Surrogate-model predictions for possibly hypothetical materials (not calculations).

Compound & Space group & Method & Predicted electronic band gap [eV] \\
\hline
Sn$_{3}$O$_{5}$ & Pmn2$_{1}$ & ML-r2SCAN+rVV10 & 1.01 \\